Output of a DFT surrogate for known or invented materials (not simulated directly):

At the ML-DFT-r2SCAN level, the Mg-V-Ga compound Mg2VGa3 (Cmcm, #63) shows an estimated VBM–CBM gap of 0.00 eV.
According to ML-r²SCAN with HSE06 band edges, the LaGa2/Si(110) contact, with segregated Ti (remark: this method failed a lab check) has a Schottky barrier Φ_n of 0.38 eV.